Surrogate-model predictions

Task: estimate the ML-r2SCAN+rVV10 result for face-centered cubic gold (110) on top of hexagonal hafnium diboride (11-20).
Answer: W_sep 3.1 J/m2